Compound & Symmetry & Functional & Electron effective mass m* [mₑ] \\
\hline
Ba$_2$GeO$_4$ (dibarium germanate) & #62 & ML-DFT (r2SCAN) & 0.46 \\
Be$_5$Zn$_5$P$_{16}$ & #1 & ML-DFT (r2SCAN) & 0.62 \\
C14H15ClO2S & P1 & ML-r²SCAN+rVV10 & 6.6 \\
RbAg$_2$Dy$_3$Te$_6$ & #12 & ML-r²SCAN+rVV10 & 0.54 \\
Rb2PtO2 & Immm & ML-r²SCAN+rVV10 & 1.93 \\
TlGdTi$_2$O$_6$ & #31 & ML-DFT (r2SCAN) & 1.19 \\
LaAsTe3 & Pna21 & ML-DFT (r2SCAN) & 0.62 \\
C$_8$H$_{16}$N$_4$S$_2$ & #2 & ML-r²SCAN+rVV10 & 3.5 \\